Compound  Symmetry  Functional  Fraction of daylight transmitted by a 10-nm-thick film [%]
Ga₂Fe₃Sm  P6/mmm  ML-r2SCAN  25.5